Task: estimate the ML-HSE result for yttrium oxyorthogermanate (Y<sub>2</sub>GeO<sub>5</sub>) (Pnma, #62).
Answer: electronic part of the relative permittivity (ε<sub>el</sub>) 3.61

Q: What does ML-HSE give for Sr<sub>6</sub>Cr<sub>3</sub>C (P2<sub>1</sub>/c, #14)?
A: The predicted band gap is 0.00 eV.

Task: estimate the ML-r2SCAN on a learned potential's paths result for Ca<sub>i</sub> diffusion in CaSiGeO<sub>5</sub> (P-1, #2) (ion charge: 2, path: the easiest).
Answer: migration barrier 0.90 eV

Task: estimate the ML-HSE result for the (110) surface of chalcopyrite BeGeAs<sub>2</sub> (from the bulk band edges).
Answer: ionization potential (IP) 5.35 eV

Task: estimate the ML-r²SCAN result for a pair of Ti_Fe and Fe_Ti antisite defects in Fe<sub>4</sub>Ti<sub>3</sub>B<sub>2</sub> (P4/mmm, #123) (charge: 0).
Answer: formation energy of a close antisite pair 0.93 eV

Task: estimate the ML-r²SCAN result for cobalt-boron-phosphorus amorphous alloy (75 at.% Co, 18 at.% B and 7 at.% P) (remark: a learned potential made the glass).
Answer: ΔE<sub>f</sub> -0.02 eV/atom

Task: estimate the ML-r2SCAN with HSE06 band edges result for Al substituting for Mg (AlMg) in MgGa<sub>2</sub>SiAs<sub>4</sub> (I-42m, #121) (defect formation energy minimized over growth conditions) (remark: further charges may be stable).
Answer: defect formation energy E^f for a mid-gap Fermi level 0.14 eV

Q: What does ML-r²SCAN give for the (011) surface of SrNi<sub>6</sub>Zn<sub>6</sub> (Immm, #71)?
A: The WF is 3.47 eV.

Task: estimate the ML-r2SCAN+rVV10 with HSE06 band edges result for the tetragonal NdOBr(001)/orthorhombic LaOS(201) interface (remark: 4f levels left out).
Answer: valence band offset of NdOBr with respect to LaOS -2.91 eV

Task: estimate the ML-r²SCAN result for amorphous Ni46Au20B29As5 (remark: a learned potential made the glass; the modulus is about 15% above a fully relaxed glass's).
Answer: Young's modulus (Y) 101 GPa

Q: What does ML-r2SCAN+rVV10 give for Cs<sub>5</sub>MgTi<sub>4</sub>AgS<sub>20</sub> (Cm, #8)?
A: The predicted band gap is 1.25 eV.

Q: What does ML-r2SCAN+rVV10 with HSE06 band edges give for the cubic AgBr(111)/zinc-blende AlSb(111)B interface?
A: The valence band offset of AgBr with respect to AlSb is -1.22 eV.